Crystal & Symmetry & Method & Remark & Result \\
\hline
Te7SeS16 & I4/m & ML-HSE & - & electronic part of the relative permittivity (ε_el) 10 \\
trigonal HfSe₂(0001) with an orthorhombic BaAg₂(121) overlayer & - & ML-r2SCAN+rVV10 with HSE06 band edges & this method failed a lab check & electron Schottky barrier 0.2 eV \\